Values estimated by a neural network for real and hypothetical materials

Compound & Symmetry & Case & Functional & Remark & Result \\
\hline
La0.57W0.43O2.145 glass & - & - & ML-r2SCAN+rVV10 & a learned potential made the glass & dens. 6.4 g/cm^3 \\
Ag2CrO4 & No. 70 & phosphorus on the chromium site (PCr), under the most favorable growth conditions for the defect & ML-r2SCAN with HSE06 band edges & further charges may be stable & energy of defect formation with the Fermi level at the gap centre 0.9 eV \\
I-42m Zr3GeO8(101) on Fm-3m MgS(100), fit 2 & - & - & ML-r2SCAN+rVV10 & this method failed a lab check & work of separation per unit area 1.1 J/m² \\
Bi9Ge7Se84 glass & - & - & ML-r2SCAN & a learned potential made the glass & static dielectric constant 12 \\
SrTl(100) covered by CoSi(100) & - & - & ML-r2SCAN+rVV10 & this method failed a lab check & work of separation per unit area 2.0 J/m² \\
BaAg5 & No. 216 & - & ML-r2SCAN & - & estimated bandgap 0.0 eV \\
Rh(100) covered by MnAl(001) & - & - & ML-r2SCAN+rVV10 & this method failed a lab check & work of separation per unit area 5.6 J/m² \\
monolayer MoSSe (Se side down) on In(001) & - & - & ML-r2SCAN+rVV10 with HSE06 band edges & this method failed a lab check & n-SBH 0.7 eV \\
amorphous Al75Ni25 oxide & - & - & ML-r2SCAN+rVV10 & a learned potential made the glass & Young's modulus E 150 GPa \\
HoTlBi2O6 & No. 12 & - & ML-r2SCAN & 4f levels left out & estimated bandgap 2.1 eV \\
Y14BPt6Rh3 & Imma & - & ML-r2SCAN & - & ωp 1.8 eV \\
In0.0625Ga0.9375As0.625Sb0.375/In0.5Al0.3125Ga0.1875As0.125P0.875, strained to GaAs (001) & - & - & ML-HSE06+SOC & this method failed a lab check & valence-band offset (In0.0625Ga0.9375As0.625Sb0.375 minus In0.5Al0.3125Ga0.1875As0.125P0.875) 1.1 eV \\
K2MgCl4 & No. 14 & - & ML-r2SCAN and r2SCAN+rVV10 & - & ε(0) 5.7 \\
HfAl2O5 & C2/c & - & ML-r2SCAN & - & bulk modulus K 215 GPa \\
La2Y2ZnSn2IrRh9 & No. 139 & - & ML-r2SCAN & - & bulk modulus K 146 GPa \\
In84Se16 glass & - & - & ML-r2SCAN+rVV10 & a learned potential made the glass & Young's modulus E 39 GPa \\
ZnSe(110) covered by Li2Se(111) & - & - & ML-r2SCAN+rVV10 & this method failed a lab check & work of separation per unit area 0.3 J/m² \\
Ca9La2O12 & No. 8 & - & ML-r2SCAN+rVV10 & - & bulk modulus K 112 GPa \\
Ti3B2N2 (10-11) & No. 166 & - & ML-r2SCAN & - & E_vac − EF 3.9 eV \\
Sc3LaSb5 & P63/mcm & - & ML-r2SCAN+rVV10 & - & ωp 3.6 eV \\
double perovskite Ba2InSbO6 & - & nickel on the indium site (NiIn) & ML-DD-RSH-CAM & further charges may be stable & ε(+1/0) − Ev 0.8 eV \\
Li2Mg2S3 & R3 & - & ML-r2SCAN+rVV10 & - & bulk modulus K 48 GPa \\
TaSi4N7 & F-43m & - & ML-HSE06 & - & ε∞ 4.9 \\
MgPdGa5 & No. 123 & - & ML-r2SCAN & - & ωp 7.3 eV \\